# Values estimated by a neural network for materials that may not exist

tetragonal Nb7AgSe (No. 129) was studied in ML-rev-vdW-DF2, where its estimated band gap equals 0.0 eV.